Learned estimates of DFT results for known or invented materials (not calculations).

[ML-RPBE] (001)-oriented ZrMn surface [Cm, No. 8]: DFT-RPBE adsorption energy E_ads of S = -3.28 eV
[ML-r2SCAN+rVV10] (100)-oriented PbB2Se4 surface [I422, No. 97]: surface energy per unit area = 0.28 J m-2
[ML-r2SCAN+rVV10] Pt (100) (Fm-3m)/BaTiO3 (11-20) (R3m) interface (remark: this method failed a lab check): work of separation per unit area = 1.36 J m-2
[ML-r2SCAN and r2SCAN+rVV10] CdBeSe2 [P3m1]: high-frequency dielectric constant ε∞ = 6.16
[ML-r2SCAN, quasi-harmonic to first order] Hf3TiAg8O12 [Ama2, No. 40]: αV/3 at 300 K (r2SCAN) = 5.7 ppm/°C
[an ML model of a dielectric-dependent hybrid+SOC] KNbxSb1−xO3 (x = 0.75)–Ba0.5Sr0.5Hf0.25Sn0.75O3 heterointerface (substrate: KTaO3(001)) (remark: this method failed a lab check): conduction band step from the first layer to the second layer = 1.81 eV
[ML-r²SCAN] ZrVIrPdAu12 [Fm-3m, No. 225]: formation enthalpy = -0.14 eV atom⁻¹
[ML-r2SCAN+rVV10] BaF2 (110) (Fm-3m)/LiGa (111) (Fd-3m) interface (remark: this method failed a lab check): work of separation per unit area = 0.82 J m-2